# Approximate values from a learned model for possibly hypothetical materials (not first-principles results)

KNbOBr4 (C2)
functional: ML-DFT-HSE06
estimated band gap: 2.72 eV

triclinic As1 Fe3 O12 P2 (P-1)
functional: ML-DFT-HSE06
estimated band gap: 2.41 eV

orthorhombic Cu3 Ga2 O6 V1 (Cmcm)
functional: ML-HSE06+D3
estimated band gap: 2.50 eV

triclinic Al2 Ge1 Mg1 Rb9 Sb7 (P-1)
functional: ML-DFT-HSE06
estimated band gap: 1.20 eV

monoclinic Al2 As1 S3 Sc1 (C2)
functional: ML-DFT-HSE06
estimated band gap: 2.21 eV

rhombohedral B2 Ca1 O8 Th2 (R-3m)
functional: ML-DFT-HSE06
estimated band gap: 5.66 eV

ZnBe2N2 (I4/mmm)
functional: ML-DFT-HSE06
estimated band gap: 2.52 eV

In2SnS5 (P-1)
functional: ML-DFT-HSE06
estimated band gap: 1.81 eV

Cs3KTi2O6 (Pc)
functional: ML-DFT-HSE06
estimated band gap: 5.42 eV

monoclinic ordered K1.5Na0.5CrO4 (P21)
functional: ML-DFT-HSE06
estimated band gap: 4.45 eV

tetragonal Br2 Cl4 Po1 Rb2 (I4/m)
functional: ML-DFT-HSE06
estimated band gap: 3.59 eV

orthorhombic Cu3 S1 Se2 (Cmcm)
functional: ML-GW (G0W0@HSE06)
estimated band gap: 0.17 eV